Estimates only: a machine-learned model predicted what each named method would give, and no value below is a calculation or measurement. Some random noise has been added.

System: the Sn_Ge substitutional defect sitting between the Ca film and the Ge(100) surface (remark: an idealized interface); functional: ML-predicted r2SCAN; interfacial segregation energy: -0.3 eV.
The interface segregation energy for the Er5Si3 (Mn5Si3 type)/Si(100) interface with an interstitial Zn atom (remark: an idealized interface), according to ML-predicted r2SCAN, is about -2.11 eV.
In the ML-predicted HSE06 description of the Cr–Al complex (Cr_i–Al_Ge) in zinc-blende GeSi (No. 216, ordered alloy phase), the pairing energy for neutral pair from neutral constituents (> 0 is attractive) is 1.64 eV.
At the ML-predicted r2SCAN level, the interfacial work of separation (both surfaces relaxed, impurity retained by the one that binds it more strongly) for Rh(001) on ScPO4(100) with C impurities at 1.8e14 cm⁻² trapped beneath the film (remark: not checked against measurements) is 0.39 J/m^2.
With the ML-predicted HSE06 functional, the pair binding energy (energy cost of separating the pair) for neutral defects for an O interstitial paired with a Ta substitutional on La in rhombohedral LaAlO3 works out to 6.7 eV.
The ML-predicted r2SCAN+rVV10 functional places the work of adhesion (energy per area to part the interface into relaxed surfaces, leaving the impurity where the energy is lower) for the NiAl(110)-on-WB(112) interface carrying S at 1/3 monolayer coverage (remark: this method has passed no lab check, and failed one on pairs that react) at 1.2 J/m^2.
The ML-predicted r2SCAN value of the relaxed separation energy per unit area for the Au(001)/Ni2B(112) interface with 14.2 atoms/nm² of Zr (remark: not checked against measurements) is 4.2 J/m^2.
The ML-predicted r2SCAN data give the relaxed separation work (lower of the values for leaving the impurity on the film or on the substrate) for Ba(110) on VC(110) with F at an areal density of 5.5 nm^-2 between them (remark: not checked against measurements) as 2.0 J/m^2.
The ML-predicted r2SCAN data give the relaxed work of separation (impurity left on the energetically preferred surface) for a film of Bi(0001) on LaScO3(010) with a sheet density of 1.1e15 B atoms per cm² at the interface (remark: not checked against measurements) as about 0.3 J/m^2.
The predicted interfacial dopant segregation energy for one S atom in place of a host Si atom in the interfacial region of VPd3/SiGe(100) (remark: an idealized interface), using ML-predicted r2SCAN, is -1.9 eV.
Turning to Mg on the Ga site complexed with Si on the O site in InGaZnO4 (P2/m, modeled as an ordered alloy), the ML-predicted HSE06 association energy for neutral pair from neutral constituents (energy cost of separating the pair) amounts to about 2.7 eV.
We report the ML-predicted HSE06 pair binding energy for an extra H atom on the monolayer adjacent to a vacant Se site in 1L WSe2 (remark: all defects neutral) as about 2.51 eV.
Using ML-predicted HSE06, we find that the binding energy for the Ca-on-Mo substitution and O at a site normally held by Se in adjacent positions in the 1L MoSe2 lattice (remark: all defects neutral) is 1.0 eV.
Question: For a complex of an arsenic atom occupying a sulfur lattice site and a zinc monovacancy (AsS–VZn) in zinc-blende ZnS, what is the association energy (energy cost of separating the pair) for neutral pair from neutral constituents in ML-predicted HSE06? Answer: 0.9 eV.
